{"compound": "rhombohedral TlY(SeO3)2", "space_group": "R3", "method": "ML-r2SCAN shifted to the HSE06 gap", "efficiency of an ideal solar cell 0.5 μm thick by direct absorption [%]": 0.0}
{"compound": "triclinic H14PbC9O", "space_group": "P-1", "method": "ML-r2SCAN+rVV10 shifted to the HSE06 gap", "efficiency of an ideal solar cell 0.5 μm thick by direct absorption [%]": 0.1}
{"compound": "Mg2Tl2Ag2SBr10", "space_group": "I-4", "method": "ML-r2SCAN+rVV10 shifted to the HSE06 gap", "efficiency of an ideal solar cell 0.5 μm thick by direct absorption [%]": 22.7}
{"compound": "NaMg2RhH8", "space_group": "P-3m1", "method": "ML-r2SCAN shifted to the HSE06 gap", "efficiency of an ideal solar cell 0.5 μm thick by direct absorption [%]": 0.0}